Surrogate-model predictions

- monoclinic ZrO2 in P21/c, 1NN complex of In at a site normally held by Zr with a single Ni interstitial: ML-predicted HSE06 binding energy of the 0 complex 0.53 eV
- cubic diamond (C), Si substituting for C next to Mn occupying one C site: surrogate HSE06 binding energy (positive if they attract) (Fermi level at mid-gap) -0.73 eV